{"formula": "spinel Er2MgSe4", "case": "point defect Al_Mg", "xc": "ML-HSE06 hybrid DFT", "remark": "further charges may be stable; 4f levels left out", "donor level (+/0) above E_v [eV]": 2.19}
{"formula": "Gd4Ge3O12(010)", "sg": "#2", "xc": "ML-r2SCAN meta-GGA", "surface energy per unit area [J m⁻²]": 1.05}
{"formula": "FeTaS4", "sg": "#13", "xc": "ML-r²SCAN+U", "effective mass of a hole (m*_h) [m₀]": 1.30}
{"formula": "RhSi/α-Ga2O3(0001) contact", "xc": "ML-r²SCAN with HSE06 band edges", "remark": "this method failed a lab check", "Φ_Bn [eV]": 0.80}
{"formula": "PaNi6RhS8", "sg": "#148", "xc": "ML-r²SCAN+rVV10", "shear modulus [GPa]": 50}
{"formula": "a-Hf–Si–Al–Zr–O–N (17.3 at.% Hf, 8.3 at.% Si, 7.5 at.% Al, 4.5 at.% Zr, 43.6 at.% O and 18.7 at.% N)", "xc": "ML-r²SCAN+rVV10", "remark": "a learned potential made the glass", "material density [g/cm3]": 6.71}
{"formula": "LiLaSe2", "sg": "#166", "case": "point defect V_Se^{0}, Se-rich regime", "xc": "ML-r2SCAN meta-GGA", "energy of formation [eV]": 4.52}
{"formula": "Ag2BeSnTeS3", "sg": "Cm", "case": "Ga on Sn's site", "xc": "an ML model of the study of a defect (r²SCAN, against HSE06's band edges)", "remark": "further charges may be stable", "defect formation enthalpy at mid-gap E_F under the growth conditions most favourable to the defect [eV]": 0.26}
{"formula": "BiGa3O6", "sg": "Pbca", "case": "interstitial Au", "xc": "an ML model of the study of a defect (r²SCAN, against HSE06's band edges)", "remark": "further charges may be stable", "defect formation enthalpy at mid-gap E_F under the growth conditions most favourable to the defect [eV]": 3.44}
{"formula": "Li7TaO6", "sg": "#146", "case": "point defect Ni_Li", "xc": "ML-DD-RSH-CAM", "remark": "further charges may be stable", "donor level (+/0) above E_v [eV]": 5.53}
{"formula": "LiCdP", "sg": "#216", "xc": "ML-r²SCAN+rVV10", "predicted energy band gap [eV]": 1.13}
{"formula": "a-Ta–Zr–Ti–O (20.4 at.% Ta, 4.8 at.% Zr, 4.8 at.% Ti and 70.1 at.% O)", "xc": "ML-r²SCAN+rVV10", "remark": "a learned potential made the glass", "material density [g/cm3]": 6.84}
{"formula": "BSe2", "sg": "#14", "case": "point defect N_Se", "xc": "ML-HSE06 hybrid DFT", "remark": "further charges may be stable", "acceptor level (0/-) above E_v [eV]": 0.73}
{"formula": "NaCu2AsS4", "sg": "#121", "xc": "ML-HSE06 hybrid DFT", "heat of formation [eV per atom]": -0.46}
{"formula": "film of cubic GaAs(110) on tetragonal Hf2Ge(112)", "xc": "ML-r²SCAN+rVV10", "remark": "this method failed a lab check", "W_sep [J m⁻²]": 2.26}
{"formula": "amorphous Ge12Te88", "xc": "ML-HSE06 hybrid DFT", "remark": "a learned potential made the glass", "predicted band gap E_g excluding band-tail states [eV]": 1.19}
{"formula": "Yb2CoH6", "sg": "#225", "xc": "ML-r2SCAN meta-GGA", "remark": "without LO-TO splitting", "top zone-centre optical mode [1/cm]": 1759}
{"formula": "Sr2TmTaO6", "sg": "#146", "case": "point defect Sr_Tm", "xc": "ML-r²SCAN with HSE06 band edges", "remark": "further charges may be stable; 4f levels left out", "acceptor level (0/-) above E_v [eV]": 1.03}
{"formula": "SiO2/HfO2 (amorphous, oxide dipole layer with Ac/Mo = 50/50)", "xc": "ML-r2SCAN meta-GGA", "remark": "a learned potential made the glass; this method failed a lab check; the HfO2 is largely crystalline", "gate threshold voltage shift [V]": -0.459}
{"formula": "Ba4SrIn6Ga2Cu", "sg": "#147", "xc": "ML-r2SCAN meta-GGA", "heat of formation [eV per atom]": -0.48}
{"formula": "Sr2Ag3In2(170)", "sg": "#63", "xc": "an ML model of the study of adsorption in HSE06+D4 (starting from r²SCAN's structures)", "adsorption energy ΔE_H calculated with HSE06+D4 [eV]": -0.35}
{"formula": "a-Nb–Hf–O (23.8 at.% Nb, 5.6 at.% Hf and 70.6 at.% O)", "xc": "ML-r²SCAN with HSE06's shift", "remark": "a learned potential made the glass; this method failed a lab check", "predicted band gap energy by the Tauc method [eV]": 4.21}
{"formula": "orthorhombic Co2Si(101)/orthorhombic MgB7(011) interface", "xc": "ML-r²SCAN+rVV10 with HSE06 band edges", "remark": "this method failed a lab check", "Φ_Bn [eV]": 1.10}
{"formula": "a-Al–Hf–O–N (21.1 at.% Al, 17.2 at.% Hf, 53.1 at.% O and 8.6 at.% N)", "xc": "ML-r²SCAN with HSE06's shift", "remark": "a learned potential made the glass; this method failed a lab check", "predicted band gap energy by the Tauc method [eV]": 4.59}